Surrogate-model predictions

P63/mmc Nb2AlC(0001) on R-3 CrCl3(0001)
functional: ML-estimated r2SCAN+rVV10
remark: this method failed a lab check: work of separation
work of separation: 1 J/m²